At the ML model of a dielectric-dependent hybrid + SOC level, the interface of LaAl0.25Ga0.75O3 with LaAlO3, pseudomorphic on SrSnO3(001) (remark: this method failed a lab check) shows an electron barrier from the first layer into the second of -0.15 eV. According to an ML model of a dielectric-dependent hybrid + SOC, the interface of NaNbO3 with YScO3, pseudomorphic on SrTiO3(001) (remark: this method failed a lab check) has an electron barrier from the first layer into the second of 3.50 eV. According to an ML model of a dielectric-dependent hybrid + SOC, the interface of KTaO3 with Ba0.5Sr0.5TiO3, pseudomorphic on SrTiO3(001) (remark: this method failed a lab check) has an electron barrier from the first layer into the second of -0.03 eV. At the ML model of a dielectric-dependent hybrid + SOC level, the interface of LaGaO3 with LaAlO3, pseudomorphic on LaLuO3(001) (remark: this method failed a lab check) shows an electron barrier from the first layer into the second of 0.04 eV. At the ML model of a dielectric-dependent hybrid + SOC level, Ba0.5Ca0.5SnO3/K0.5Ag0.5TaO3 on K0.5Ag0.5NbO3(001) (remark: this method failed a lab check) shows an electron barrier from the first layer into the second of 0.06 eV. According to an ML model of a dielectric-dependent hybrid + SOC, the interface of NaSbO3 with La0.5Bi0.5Ga0.25Sc0.75O3, pseudomorphic on SrTiO3(001) (remark: this method failed a lab check) has an electron barrier from the first layer into the second of 2.09 eV. According to an ML model of a dielectric-dependent hybrid + SOC, β-Al0.5In0.25Ga1.25O3/β-Al0.5Ga1.5O3 on β-Al0.25Ga1.75O3(−201) (remark: this method failed a lab check) has an electron barrier from the first layer into the second of 0.09 eV. At the ML model of a dielectric-dependent hybrid + SOC level, the interface of β-(Al0.625Ga0.375)2O3 with β-(Al0.25Ga0.75)2O3, pseudomorphic on β-Al0.75Ga1.25O3(−201) (remark: this method failed a lab check) shows an electron barrier from the first layer into the second of -0.72 eV. At the ML model of a dielectric-dependent hybrid + SOC level, SrTiO3/Ba0.5Sr0.5Ti0.25Ge0.75O3 on SrTiO3(001) (remark: this method failed a lab check) shows an electron barrier from the first layer into the second of 0.16 eV. At the ML model of a dielectric-dependent hybrid + SOC level, the interface of β-(Al0.75In0.25)2O3 with β-Ga2O3, pseudomorphic on β-Al0.5In0.5GaO3(010) (remark: this method failed a lab check) shows an electron barrier from the first layer into the second of -0.86 eV. At the ML model of a dielectric-dependent hybrid + SOC level, the interface of AgNbO3 with KTaO3, pseudomorphic on CaSnO3(001) (remark: this method failed a lab check) shows an electron barrier from the first layer into the second of 0.65 eV. According to an ML model of a dielectric-dependent hybrid + SOC, La0.5Bi0.5Ga0.25Sc0.75O3/Ba0.5Sr0.5TiO3 on LaLuO3(001) (remark: this method failed a lab check) has an electron barrier from the first layer into the second of -1.04 eV. According to an ML model of a dielectric-dependent hybrid + SOC, the interface of SrHf0.75Ti0.25O3 with LaYO3, pseudomorphic on Ba0.5Sr0.5HfO3(001) (remark: this method failed a lab check) has an electron barrier from the first layer into the second of 2.23 eV. At the ML model of a dielectric-dependent hybrid + SOC level, the interface of β-(In0.125Ga0.875)2O3 with β-AlGaO3, pseudomorphic on β-Al0.75In0.25GaO3(001) (remark: this method failed a lab check) shows an electron barrier from the first layer into the second of 1.07 eV. At the ML model of a dielectric-dependent hybrid + SOC level, the interface of Ba0.5Ca0.5TiO3 with BaTiO3, pseudomorphic on SrTiO3(001) (remark: this method failed a lab check) shows an electron barrier from the first layer into the second of -0.05 eV. At the ML model of a dielectric-dependent hybrid + SOC level, Ca0.5Pb0.5HfO3/SrSnO3 on GdScO3(001) (remark: this method failed a lab check) shows an electron barrier from the first layer into the second of -1.65 eV.